Predictions of a model fitted to DFT for possibly hypothetical materials.

Calculations on Mg on Nb's site in RbNbO(P2O7) [P21/c] with ML-hybrid DFT (HSE06) (remark: further charges may be stable) yield a trap level E_t − E_v (0/+) of 1.3 eV.
With ML-hybrid DFT (HSE06), we obtain for a nitrogen-on-germanium antisite (N_Ge) in Ca2 Ge5 N8 [Pmn21] (remark: further charges may be stable) a trap level E_t − E_v (0/+) of 1.6 eV.
Calculations on Ni on Y's site in YVO4 [I41/a] with ML-hybrid DFT (HSE06) (remark: further charges may be stable) yield a trap level E_t − E_v (0/+) of 0.2 eV.
Calculations on scandium-site barium (Ba_Sc) in H1 Sc1 Te1 [P-6m2] with ML-hybrid DFT (HSE06) (remark: further charges may be stable) yield a trap level E_t − E_v (0/+) of 0.0 eV.
Calculations on oxygen-site fluorine (F_O) in B2 Cs1 O6 Ta1 [Pmn21] with ML-hybrid DFT (HSE06) (remark: further charges may be stable) yield a trap level E_t − E_v (0/+) of 4.5 eV.
Calculations on aluminum-site silicon (Si_Al) in Al1 Ba1 F2 O3 Sc1 [P-62c] with ML-hybrid DFT (HSE06) (remark: further charges may be stable) yield a trap level E_t − E_v (0/+) of 6.1 eV.
With ML-hybrid DFT (HSE06), we obtain for a vanadium vacancy (Vac_V) in Cs2 N4 Ta1 V1 [I-4] (remark: further charges may be stable) a trap level E_t − E_v (0/+) of 1.8 eV.
Calculations on the copper self-interstitial (Cu_i) in Cu1 S2 Sc1 [P3m1] with ML-r2SCAN with HSE06 band edges (remark: further charges may be stable) yield a trap level E_t − E_v (0/+) of 1.9 eV.
Calculations on a tellurium-on-mercury antisite (Te_Hg) in Be1 Hg3 Te4 [P21212] with ML-hybrid DFT (HSE06) (remark: further charges may be stable) yield a trap level E_t − E_v (0/+) of 0.2 eV.
With ML-hybrid DFT (HSE06), we obtain for magnesium-site promethium (Pm_Mg) in Mg6 Se1 Te5 [C2/m] (remark: further charges may be stable; 4f levels left out) a trap level E_t − E_v (0/+) of 1.6 eV.
With ML-r2SCAN+rVV10 with HSE06 band edges, we obtain for a gallium vacancy (V_Ga) in Ga2 Mg1 Se4 [P-42m] (remark: further charges may be stable) a trap level E_t − E_v (0/+) of 0.7 eV.
With ML-hybrid DFT (HSE06), we obtain for oxygen-site arsenic (As_O) in O6 Pb1 Ta2 [C2/c] (remark: further charges may be stable) a trap level E_t − E_v (0/+) of 2.1 eV.
With ML-r2SCAN with HSE06 band edges, we obtain for Mn on Sr's site in Sr2InTaO6 [I4/m] (remark: further charges may be stable) a trap level E_t − E_v (0/+) of 1.9 eV.
With ML-DD-RSH-CAM, we obtain for oxygen-site bromine (Br_O) in F1 O1 Sb1 [Pnma] (remark: further charges may be stable) a trap level E_t − E_v (0/+) of 3.8 eV.
Calculations on oxygen-site nitrogen (N_O) in Ge1 O4 Sn3 [Pm] with ML-hybrid DFT (HSE06) (remark: further charges may be stable) yield a trap level E_t − E_v (0/+) of 0.0 eV.
Calculations on B vacancy in B2S3 [Cmc21] with ML-r2SCAN with HSE06 band edges (remark: further charges may be stable) yield a trap level E_t − E_v (0/+) of 0.5 eV.